Estimated by a model fitted to DFT

formula & symmetry & system & theory & remark & result \\
\hline
α-quartz SiO2 & P3221 & Mg on Si's site next to Na on Si's site & estimated HSE06 & shallow levels aren't counted & -4/-5 thermodynamic level (from VBM) 5.34 eV \\
zinc-blende InP & - & N-on-P substitution and As occupying one In site side by side & surrogate HSE06 & shallow levels aren't counted & transition level above valence band (+2/+1) 0.27 eV \\
wurtzite AlN & - & O interstitial beside Si in place of one Al atom & estimated HSE06 & shallow levels aren't counted & ε(+1/-1) above the valence band maximum 2.64 eV \\
α-SnO & P4/nmm & complex of interstitial Cu and interstitial Mn & ML-HSE06 & - & binding energy of the pair in charge state +3 -0.18 eV \\
HfSiO4 & I41/amd & As_Si substitutional defect and Mo at a site normally held by Si side by side & estimated HSE06 & - & energy lowering upon pairing, As_Si(-3) + Mo_Si(-1) → As_Si–Mo_Si(-4) -0.1 eV \\
HfZrO4 & Pc & Sc_Hf-N_i pair, an ordered alloy & ML-estimated HSE06 & - & complex binding energy for total charge +1 0.71 eV \\
monoclinic HfO2 & P21/c & Cd_Hf-Lu_Hf pair & ML-estimated HSE06 & - & binding energy of the pair in charge state 0 0.84 eV \\
tetragonal SrTiO3 & - & Ge replacing a Sr atom paired with Re on the Ti site & ML-HSE06 & shallow levels aren't counted & transition level above valence band (+2/+1) 2.61 eV \\